cadmium(0001)/lithium gallate (100) (β-NaFeO2 structure) was studied in ML-r²SCAN+rVV10 with HSE06 band edges, where its n-type Schottky barrier height equals 1.74 eV. Within ML-r²SCAN with HSE06 band edges, a vanadium atom occupying a bismuth lattice site in AgBi3O10P2 [P1] (remark: further charges may be stable) is found to have a trap level E_t − E_v (-/0) of 2.65 eV. Within ML-HSE, K2Mg2O7Ti2 [P-31m] is found to have an estimated energy gap of 5.36 eV. F10Fe3Mn5O10Se2 [P-1] (temp. 300 K) was studied in ML-r²SCAN+U, where its isotopically pure lattice thermal conductivity equals 3.03 W/(m·K).